We used a machine-learned model to estimate what the named method would give for every value below; these are not calculations or measurements. Some random noise has been added.

The entry for one Nb atom in an interstitial position at the junction of Hf5Si3 and Ge(110) (remark: an idealized interface) records the estimated r2SCAN interfacial segregation energy as about -3.9 eV.
Estimated r2SCAN | the Nb3Sn/Si(001) heterointerface hosting one Bi atom in place of a host Si atom (remark: an idealized interface) | best-site segregation energy (interface minus semiconductor interior) | -1.6 eV
With exchange and correlation described by estimated r2SCAN, the work of separation after relaxation for Ir(111) in contact with ZnO(10-10) (wurtzite structure) across an interface containing a sheet density of 6.0e14 H atoms per cm² (remark: not checked against measurements) is 0.9 J/m².
The estimated r2SCAN prediction for the segregation energy of a single Li interstitial sitting between the PtSi (MnP type) film and the Ge(110) surface (remark: an idealized interface) is about -0.8 eV.
The short answer is that the estimated HSE06 interstitial trapping energy (energy before capture minus energy after, neutral charge states throughout) for silicon containing the Zn interstitial attached to a dopant-vacancy complex of composition As2V is about 4.8 eV.
What does estimated HSE06 give for the pairing energy (isolated neutral defects minus neutral pair, positive if bound) of a defect pair in Si with an extra Ti atom between lattice sites next to an extra vanadium atom between lattice sites? 1.3 eV.
With exchange and correlation described by estimated HSE06, the defect-pair binding energy for rutile SnO2 containing an extra Ru atom between lattice sites and Pt occupying one Sn site as nearest neighbours (remark: all defects neutral) is 2.09 eV.
Modelling the TiN(001)/ζ-Fe2N-type V2C(110) stack with an amount of N equivalent to 1/3 ML between the layers (remark: this method has passed no lab check, and failed one on pairs that react) with estimated r2SCAN+rVV10, one finds that the relaxed adhesion energy (work per area to split the interface, minimized over which surface keeps the impurity) is 1.8 J/m2.
For the Cr(110)-on-VC(110) (rock salt structure) interface carrying 1.1e15 atoms/cm² of S (remark: not checked against measurements), the work of adhesion (energy per area to part the interface into relaxed surfaces, leaving the impurity where the energy is lower) expected from estimated r2SCAN is about 1.0 J/m2.
[estimated r2SCAN+rVV10] The interfacial work of separation (both surfaces relaxed, impurity retained by the one that binds it more strongly) for an overlayer of Ir(111) on tetragonal zirconia-type HfO2(101) with 6.7 atoms/nm² of F at the buried interface (remark: this method failed a lab check: a work of adhesion's change between two substrates) is 1.7 J/m².
For reference, the estimated HSE06 binding energy for a complex of the As-on-O substitution and substitutional Sb on the Be site at nearest-neighbour separation in BeO (P63mc) (remark: all defects neutral) is 6.55 eV.
